# Estimates from a network trained on simulations for known or invented materials

Q: What does ML-r²SCAN+rVV10 give for TiSi(210) covered by LaRh(111) (remark: this method failed a lab check)?
A: The work of separation is 2.49 J m-2.

Task: estimate the ML-r²SCAN+rVV10 result for CdCN₂(011̄2) covered by MnGa(110) (remark: this method failed a lab check).
Answer: work of separation 0.99 J m-2